Estimates, from a fitted model

Columns: ML-estimated energy of formation [eV/atom]; ML-estimated atomic volume [Å^3]; ML-estimated melting temperature [K]
Sc2RhCu, -0.65 16.83 1535
OsS5Tb2, -1.59 19.51 1755
Cs3K(MoO4)2, -2.24 21.3 1155
ZrFeB, -0.59 12.56 1987
ZnCrO4, -1.72 12.48 1098
Li0.02Zr0.98Br3.1, -1.63 31.2 848
O5Rb3SbZr, -2.32 19.83 1282
RbAg4Se3, -0.41 24.4 1003
Ca1.2Sm0.8CoO4, -2.72 11.98 1865
YbOs2 (P63/mmc), -0.23 17.55 2298
CaAlTiO4Cl, -3.22 13.48 1659
O2P3, -1.07 17.97 650